Surrogate-model predictions

compound	space group	case	functional	result
diamond cubic Si	Fd-3m	Co interstitial next to a K_i interstitial	surrogate HSE06	reaction energy gain for Co_i(+1) + K_i(+1) → Co_i–K_i(+2) -0.21 eV
ZrO2	-	+2 state of the interstitial W atom, tetragonal	ML-predicted HSE06	migration enthalpy 2.3 eV
Ga2O3	C2/m	interstitial helium diffusion, β-phase, charge +2	surrogate r2SCAN	migration barrier 0.89 eV
diamond-cubic Ge	Fd-3m	nearest-neighbour configuration of a single Ge vacancy and substitutional Bi on the Ge site	ML-HSE06	complex binding energy, Bi_Ge(+1) + v_Ge(-4) → Bi_Ge–v_Ge(-3) 1.75 eV